Surrogate-model predictions

When a Sn-on-Hf substitution complexed with a Li-on-Hf substitution in m-hafnium oxide is calculated with surrogate HSE06 (remark: shallow levels aren't counted), the (−5/−3) thermodynamic transition level above the valence band edge is 5.04 eV.
When a Mg-on-Si substitution complexed with a Be-on-C substitution in 4H-silicon carbide in P6₃mc is calculated with estimated HSE06, the binding energy (positive means attraction) for E_F = E_v + E_g/2 is 0.29 eV.